Approximate values from a learned model for known or invented materials

According to ML-r2SCAN, the (112) surface of Y4Ti3O12 (space group P-1) has an ionization energy of 6.5 eV.

According to ML-r2SCAN, a (010) slab of ordered MgTe0.5Se0.5 (space group Pnma) has an ionization energy of 5.9 eV.

At the ML-r2SCAN+rVV10 level, a (11-20) slab of CaY2Ag2O5 (space group P3m1) shows an ionization energy of 4.6 eV.

At the ML-r2SCAN+U+rVV10 level, a (21-30) slab of MnBPO4(OH)2 (space group P3121) shows an ionization energy of 6.1 eV.

At the ML-r2SCAN level, a (10-13) slab of AcPtI (space group P-3m1) shows an ionization energy of 4.5 eV.

According to ML-r2SCAN, the (-211) surface of K8Na8Bi7AlCl40 (space group P-1) has an ionization energy of 6.9 eV.

According to ML-r2SCAN, a (010) slab of KTmZrSe4 (space group P21/c) (remark: 4f levels left out) has an ionization energy of 5.0 eV.

At the ML-r2SCAN level, a (110) slab of Sr3Dy2Si3O12 (space group Ia-3d) (remark: 4f levels left out) shows an ionization energy of 4.7 eV.

At the ML-r2SCAN level, a (12-30) slab of CaZn(BO3)F (space group P-6) shows an ionization energy of 5.8 eV.

At the ML-r2SCAN+rVV10 level, a (100) slab of BeSe (space group F-43m) shows an ionization energy of 6.0 eV.

According to ML-r2SCAN, a (100) slab of Cs3BiO3 (space group I-43m) has an ionization energy of 3.0 eV.

At the ML-r2SCAN+rVV10 level, the (100) surface of CsTaN2 (space group I-42d) shows an ionization energy of 2.9 eV.

According to ML-r2SCAN+rVV10, the (010) surface of Cs2BeSnTe4 (space group C2/c) has an ionization energy of 4.2 eV.

According to ML-r2SCAN+rVV10, a (0001) slab of BiSc3Ge12Te18 (space group R-3) has an ionization energy of 5.0 eV.

According to ML-r2SCAN, a (111) slab of SbAlTeO6 (space group Pna21) has an ionization energy of 6.5 eV.

At the ML-r2SCAN+rVV10 level, the (102) surface of CuCd2GaTe4 (space group I-42m) shows an ionization energy of 5.1 eV.

According to ML-r2SCAN, a (001) slab of RbZnBrCl2 (space group Pnma) has an ionization energy of 7.0 eV.

According to ML-r2SCAN, a (101) slab of CaWS4 (space group I41/a) has an ionization energy of 6.1 eV.

According to ML-r2SCAN, a (0001) slab of Cs2Ni2O3 (space group R-3m) has an ionization energy of 1.7 eV.

According to ML-r2SCAN, a (11-20) slab of Be2AlCN (space group P63cm) has an ionization energy of 4.8 eV.

According to ML-r2SCAN+rVV10, a (010) slab of ZnFeON (space group Pca21) has an ionization energy of 5.1 eV.

According to ML-r2SCAN, a (100) slab of Al4SnAs2Se (space group I-42m) has an ionization energy of 5.2 eV.

At the ML-r2SCAN level, a (100) slab of ReMoI4 (space group Cmc21) shows an ionization energy of 5.7 eV.

According to ML-r2SCAN+rVV10, the (001) surface of Re3TcAg8F28 (space group C2/c) has an ionization energy of 6.3 eV.

At the ML-r2SCAN level, the (111) surface of Y2O3 (space group Ia-3) shows an ionization energy of 5.7 eV.

At the ML-r2SCAN level, a (121) slab of GdIn3O6 (space group Ibca) shows an ionization energy of 5.8 eV.

According to ML-r2SCAN, the (100) surface of LaYMo2O8 (space group I-4) has an ionization energy of 4.3 eV.

According to ML-r2SCAN, a (11-20) slab of PtSi9C10 (space group P3m1) has an ionization energy of 5.4 eV.

At the ML-r2SCAN level, a (100) slab of CaSc16Ge7Se32 (space group P-43m) shows an ionization energy of 4.8 eV.

According to ML-r2SCAN+U, a (113) slab of Mg30TiVO32 (space group P4/mmm) has an ionization energy of 2.2 eV.

According to ML-r2SCAN+rVV10, a (101) slab of AgMnCl4 (space group P21/c) has an ionization energy of 7.0 eV.

According to ML-r2SCAN, a (3-2-12) slab of NaPO2NH (space group R-3) has an ionization energy of 6.1 eV.